- SiGe₃–Y₀.₇Pr₀.₃O₁.₅ interface: ML-r2SCAN with hybrid band edges (remark: a learned potential made the glass; this method failed a lab check; 4f levels left out) conduction-band edge of Y₀.₇Pr₀.₃O₁.₅ above that of SiGe₃ 2.2 eV